Surrogate-model predictions

Within surrogate r2SCAN+rVV10, cubic SrPd2 (100) grown on hexagonal beryllium (0001) is found to have a work of separation of 2.88 J/m².

rutile ruthenium dioxide (101) grown on hexagonal gallium(II) sulfide (0001) was studied in surrogate r2SCAN+rVV10 (remark: this method failed a lab check: work of separation), where its work of separation equals 0.31 J/m².

monoclinic Ni3Sn4 (001) grown on hexagonal tungsten diselenide (0001) was studied in surrogate r2SCAN+rVV10 (remark: this method failed a lab check: work of separation), where its work of separation equals 0.59 J/m².

Cmc21 MoP2(010) on Pnma BaBr2(101) was studied in surrogate r2SCAN+rVV10 (remark: this method failed a lab check: work of separation), where its work of separation equals 0.41 J/m².

hexagonal zirconium (0001) grown on hexagonal titanium (0001) was studied in surrogate r2SCAN+rVV10, where its work of separation equals 3.9 J/m².

Within surrogate r2SCAN+rVV10, fcc nickel (111) grown on cubic Ca3SnO (100) (remark: this method failed a lab check: work of separation) is found to have a work of separation of 1.29 J/m².

Fm-3m Ir(110) on Pm-3m Sc3InN(110) was studied in surrogate r2SCAN+rVV10, where its work of separation equals 4.61 J/m².

Within surrogate r2SCAN+rVV10, Fm-3m YH2(110) on P63/mmc Pm(0001) is found to have a work of separation of 1.65 J/m².

Within surrogate r2SCAN+rVV10, monoclinic Hf2Te (100) grown on hexagonal aluminum nitride (11-20) (remark: this method failed a lab check: work of separation) is found to have a work of separation of 1.35 J/m².

Within surrogate r2SCAN+rVV10, hexagonal Zr3Al3C5 (0001) grown on cubic LaMg2 (111) is found to have a work of separation of 2.14 J/m².

P21/m PbTi3O7(001) on R-3m RbTmS2(0001) was studied in surrogate r2SCAN+rVV10, where its work of separation equals 0.66 J/m².

monoclinic indium tantalate (010) grown on hexagonal sodium antimonide (10-10) was studied in surrogate r2SCAN+rVV10, where its work of separation equals 1.02 J/m².

Within surrogate r2SCAN+rVV10, α-Ti3AlC2 (0001) grown on cubic ScPt (110) is found to have a work of separation of 3.44 J/m².

Within surrogate r2SCAN+rVV10, cubic BaMoO3 (100) grown on cubic Co2MnSi (111) is found to have a work of separation of 2.95 J/m².

Within surrogate r2SCAN+rVV10, orthorhombic Ru5Si3 (010) grown on rhombohedral KHoS2 (0001) (remark: this method failed a lab check: work of separation) is found to have a work of separation of 0.45 J/m².

cubic lanthanum monosulfide (100) grown on fcc actinium (100) was studied in surrogate r2SCAN+rVV10, where its work of separation equals 1.39 J/m².

Within surrogate r2SCAN+rVV10, NaTl-type LiGa (111) grown on L12 NbRh3 (110) is found to have a work of separation of 3.35 J/m².

AgMg (110)/wurtzite-structured beryllium oxide (11−20) was studied in surrogate r2SCAN+rVV10 (remark: this method failed a lab check: a work of adhesion's change between two substrates), where its work of separation equals 0.53 J/m².

Within surrogate r2SCAN+rVV10, hexagonal hafnium diboride (10-11) grown on tetragonal copper gallium telluride (110) (remark: this method failed a lab check: work of separation) is found to have a work of separation of 1.53 J/m².

Within surrogate r2SCAN+rVV10, cubic Pd3Sn (100) grown on delafossite PtCoO2 (0001) is found to have a work of separation of 4.63 J/m².

Within surrogate r2SCAN+rVV10, monoclinic Ni3Sn4 (001) grown on orthorhombic BaPdS2 (110) (remark: this method failed a lab check: work of separation) is found to have a work of separation of 0.87 J/m².

Within surrogate r2SCAN+rVV10, P63/mmc Cr2AlC(0001) on Fm-3m ThP(100) is found to have a work of separation of 3.14 J/m².

Within surrogate r2SCAN+rVV10, cubic ScAuSn (110) grown on cubic lithium bromide (110) is found to have a work of separation of 0.65 J/m².

I41/amd HfSiO4(100) on Pnnm CaBr2(010) was studied in surrogate r2SCAN+rVV10, where its work of separation equals 0.56 J/m².